The numbers that follow are not calculations or measurements: all are machine-learned estimates of what the specified method would give. Some random noise has been added.

Here the segregation energy (final minus initial energy as the dopant leaves the semiconductor interior for the best interface site) for Cr at an interstitial site at the interface between TiPt3 and silicon(110) (remark: an idealized interface) is given by estimated DFT (r2SCAN) as -1.9 eV.
Question: For the lanthanum(111)/B-terminated ditantalum boride (001) stack with an amount of O equivalent to 3.25 ML between the layers (remark: not checked against measurements), what is the relaxed adhesion energy (work per area to split the interface, minimized over which surface keeps the impurity) in estimated DFT (r2SCAN)? Answer: 0.5 J/m^2.
The value we adopt for the estimated DFT (r2SCAN) interfacial work of separation (both surfaces relaxed, impurity retained by the one that binds it more strongly) of a layer of palladium(111) on a substrate of rutile-structured titanium dioxide (101) with 6.0 atoms of H per square nanometre sandwiched between them (remark: not checked against measurements) is about 0.45 J/m^2.
Going by estimated r2SCAN+rVV10, the relaxed film-substrate work of separation for tungsten(110)/zirconium carbide (001) with an amount of S equivalent to 0.92 ML between film and substrate (remark: this method has passed no lab check, and failed one on pairs that react) should be 1.4 J/m^2.
Method: estimated DFT (r2SCAN); property: interface segregation energy (referenced to the dopant inside the semiconductor, negative if the best interface site attracts it); structure: substitutional B on the Si site at the Nb3Rh/silicon(110) interface (remark: an idealized interface); value: about -1.2 eV.
The E_bind (positive if bound) for neutral defects for a Cd atom occupying a Ca lattice site complexed with a Br atom occupying a F lattice site in cubic CaF2, according to estimated hybrid DFT (HSE06), is 1.2 eV.
The film-substrate work of separation (including relaxation, with the impurity remaining on the surface where it is more stable) obtained with estimated r2SCAN+rVV10 for molybdenum(110) on titanium nitride (110) with an amount of O equivalent to 0.95 ML where the two meet (remark: this method has passed no lab check, and failed one on pairs that react) is 2.8 J/m^2.
The predicted binding energy (positive if they attract) (between neutral defects) for S_i–Ti_i in AlAs (aluminium arsenide), using estimated hybrid DFT (HSE06), is 1.53 eV.
